In place of calculations or measurements, all entries below give a machine-learned model's estimate of what the named method would yield. Some random noise has been added.

Applied to the interface between Na(110) and LaAlO3(10-10) (rhombohedral perovskite structure) containing an amount of Zr equivalent to 1.45 ML (remark: not checked against measurements), ML-estimated r2SCAN gives the relaxed work of separation (cost per unit area of detaching the film, with the impurity on the more favourable face) as 1.1 J/m2.
In this work, the relaxed separation energy per unit area for Ta(110) deposited over 12.2 atoms/nm² of F on wurtzite-type GaN(10-10) (remark: not checked against measurements) at the ML-estimated r2SCAN level is 0.0 J/m².
For the relaxed film-substrate work of separation for an overlayer of Ti(0001) on HfC(001) (rock salt structure) with 0.40 ML of N at the buried interface (remark: not checked against measurements), the ML-estimated r2SCAN value is 2.5 J/m2.
Our ML-estimated r2SCAN estimate of the relaxed separation work (lower of the values for leaving the impurity on the film or on the substrate) for Ta3N5(110) (pseudobrookite structure) coated with Mo(110), with S at a coverage of 3/4 ML at the boundary (remark: not checked against measurements) is about 0.3 J/m2.
